These notes report only estimates from a machine-learned model of what the named methods would give, not calculations or measurements. Some random noise has been added.

Applied to a pair made of a C atom occupying a Si lattice site and a P atom occupying a Ge lattice site in zinc-blende SiGe (an ordered alloy), ML-hybrid DFT (HSE06) gives the Eb for neutral defects (isolated defects minus complex) as 0.0 eV.
ML-hybrid DFT (HSE06) binding energy (positive if they attract) (between neutral defects) for a C–W defect pair (C(Ge)–Wᵢ) in zinc-blende SiGe (F4̄3m, an ordered alloy): about 0.7 eV.
The entry for the N_i-H_i complex in diamond-cubic germanium records the ML-hybrid DFT (HSE06) association energy for neutral pair from neutral constituents (positive means attraction) as 2.75 eV.
Our ML-hybrid DFT (HSE06) estimate of the binding energy (positive if they attract) (between neutral defects) for the Ni–C complex (Ni_Si–C_i) in elemental silicon is about 2.2 eV.
In the case of the complex formed by a Cr substitutional on Si and a Ru substitutional on Ge in zinc-blende Si0.5Ge0.5 (ordered alloy phase), the Eb (positive = bound) for neutral defects from ML-hybrid DFT (HSE06) is about 1.3 eV.
Estimated E_bind for neutral pair from neutral constituents (positive = bound) for the complex formed by a beryllium dopant on a silicon site and a lithium dopant on a germanium site in zincblende Si0.5Ge0.5 (ordered mixed crystal) (ML-hybrid DFT (HSE06)): about 1.49 eV.
Checked the ML-hybrid DFT (HSE06) pairing energy (neutral pair from neutral constituents, energy released on pairing) for gallium substituting for silicon complexed with a chromium interstitial defect in zinc blende Si0.5Ge0.5 (alloy with ordered site occupancy) and got 1.43 eV.
For the binding energy (positive if they attract) (between neutral defects) for the Na-Sr pair (Na_i–Sr_Ge) in Ge (germanium), the ML-hybrid DFT (HSE06) value is 1.8 eV.
For diamond cubic Si (Fd-3m, no. 227) containing ruthenium at an interstitial site attached to a vacancy whose nearest neighbours include one Ge, we find the ML-hybrid DFT (HSE06) sequential binding energy (energy with which the preformed neutral cluster holds one further neutral interstitial) to be about 4.9 eV.
Within ML-hybrid DFT (HSE06), the pairing energy (neutral defects, positive = bound) for In on Ge's site next to Mn on Ge's site in zinc-blende SiGe (F-43m, an ordered alloy) comes to about 0.68 eV.
For the pair binding energy (positive if bound) for neutral pair from neutral constituents of Be on Ge's site next to Cr on Ge's site in diamond-cubic Ge (Fd-3m), ML-hybrid DFT (HSE06) yields 0.0 eV.
Method: ML-hybrid DFT (HSE06); property: Eb (> 0 is attractive) for neutral defects; structure: Ca_Ge–F_i in zinc blende Si0.5Ge0.5 (ordered alloy); value: about 1.6 eV.
The interstitial trapping energy that ML-hybrid DFT (HSE06) assigns to the S3V cluster in elemental silicon-I with an interstitial chromium atom attached (remark: all defects neutral) is 1.2 eV.
Within the ML-hybrid DFT (HSE06) approximation, the binding energy of the added interstitial for an extra palladium atom between lattice sites attached to a dopant-vacancy complex of composition Sb4V in diamond cubic elemental silicon (remark: all defects neutral) takes the value about 1.1 eV.
For reference, the ML-hybrid DFT (HSE06) interstitial-to-cluster binding energy for a vacancy whose nearest neighbours include four Be in elemental silicon (Si) with one palladium atom in an interstitial position attached (remark: all defects neutral) is about 2.6 eV.
In ML-hybrid DFT (HSE06), the sequential binding energy (energy with which the preformed neutral cluster holds one further neutral interstitial) associated with palladium at an interstitial site held at a vacancy whose nearest neighbours include two Sb in diamond-cubic Ge (Fd-3m) is 3.0 eV.
As for Li on Ge's site next to interstitial Hf in zinc-blende SiGe (F-43m, an ordered alloy), the complex binding energy (neutral defects, energy released on pairing) with ML-hybrid DFT (HSE06) comes out at about 2.92 eV.
The ML-hybrid DFT (HSE06) value of the Eb (neutral pair from neutral constituents, > 0 is attractive) for Br on Si's site next to Fe on Ge's site in zinc-blende SiGe (F-43m, an ordered alloy) is about 2.1 eV.
